Output of a DFT surrogate for possibly hypothetical materials

Within ML-DFT-r2SCAN, Nb3Sn on β-Ga2O3(-201) is found to have an energy per unit interface area of -0.70 J m-2.

the interface between ZrGa and ZnO(10-10) was studied in ML-DFT-r2SCAN, where its energy per unit interface area equals -1.49 J m-2.

the interface between V2Ga5 and GaAs(001) was studied in ML-DFT-r2SCAN, where its energy per unit interface area equals 1.06 J m-2.

Within ML-DFT-r2SCAN, the interface between HfIr3 and GaAs(110) is found to have an energy per unit interface area of 0.77 J m-2.

the interface between ZrZn and O-terminated diamond(001) was studied in ML-DFT-r2SCAN, where its energy per unit interface area equals -5.44 J m-2.

the interface between TaV2 and 4H-SiC(000-1) was studied in ML-DFT-r2SCAN, where its energy per unit interface area equals 0.79 J m-2.

Within ML-DFT-r2SCAN, the interface between Fe5Si3 and Ge(001) is found to have an energy per unit interface area of 1.85 J m-2.

Within ML-DFT-r2SCAN, Zr3In on SiGe(110) is found to have an energy per unit interface area of -0.45 J m-2.

TiAl2 on InAlP2(001) was studied in ML-DFT-r2SCAN, where its energy per unit interface area equals 0.62 J m-2.

Zr3In on AlGaAs2(001) was studied in ML-DFT-r2SCAN, where its energy per unit interface area equals -0.28 J m-2.

Within ML-DFT-r2SCAN, the interface between Dy and ZnO(10-10) is found to have an energy per unit interface area of -7.10 J m-2.

the interface between YS and InGaP2(001) was studied in ML-DFT-r2SCAN, where its energy per unit interface area equals 0.06 J m-2.

Within ML-DFT-r2SCAN, the interface between Ga and c-BN(001) is found to have an energy per unit interface area of 4.28 J m-2.

the interface between Ca2N and InGaP2(110) was studied in ML-DFT-r2SCAN, where its energy per unit interface area equals -0.53 J m-2.

the interface between Rh2Ge and AlAs(001) was studied in ML-DFT-r2SCAN, where its energy per unit interface area equals 0.68 J m-2.

Within ML-DFT-r2SCAN, Ni3B on Cd2SeTe(001) is found to have an energy per unit interface area of 1.31 J m-2.

Within ML-DFT-r2SCAN, the interface between Mg3La and Ge(110) is found to have an energy per unit interface area of -0.91 J m-2.

the interface between CaAg and SiGe(001) was studied in ML-DFT-r2SCAN, where its energy per unit interface area equals -0.31 J m-2.

Within ML-DFT-r2SCAN, the interface between VZn3 and O-terminated diamond(111) is found to have an energy per unit interface area of -3.98 J m-2.

the interface between Gd and InAlAs2(110) was studied in ML-DFT-r2SCAN, where its energy per unit interface area equals -3.04 J m-2.

Within ML-DFT-r2SCAN, the interface between Ta3Au and Ga2AsSb(001) is found to have an energy per unit interface area of 0.76 J m-2.

Within ML-DFT-r2SCAN, V3Ir on GaP(001) is found to have an energy per unit interface area of 0.96 J m-2.

Within ML-DFT-r2SCAN, the interface between ScRh and SiGe(110) is found to have an energy per unit interface area of 0.41 J m-2.

the interface between Mg2Er and AlSb(001) was studied in ML-DFT-r2SCAN, where its energy per unit interface area equals -0.37 J m-2.

the interface between TiSi2 and AlSb(001) was studied in ML-DFT-r2SCAN, where its energy per unit interface area equals 1.36 J m-2.

Within ML-DFT-r2SCAN, CoSn2 on InAlAs2(110) is found to have an energy per unit interface area of 0.69 J m-2.

Within ML-DFT-r2SCAN, the interface between Ta3Sn and CdS(0001) is found to have an energy per unit interface area of 0.23 J m-2.

Within ML-DFT-r2SCAN, the interface between YGa and ZnTe(110) is found to have an energy per unit interface area of -0.62 J m-2.

Within ML-DFT-r2SCAN, the interface between Ru and CdSe(000-1) is found to have an energy per unit interface area of 1.39 J m-2.

Within ML-DFT-r2SCAN, the interface between Sc5Sn3 and 6H-SiC(0001) is found to have an energy per unit interface area of 1.45 J m-2.

the interface between TiGa3 and CdZnTe2(001) was studied in ML-DFT-r2SCAN, where its energy per unit interface area equals 0.92 J m-2.

Within ML-DFT-r2SCAN, LaPt5 on AlN(10-10) is found to have an energy per unit interface area of 1.65 J m-2.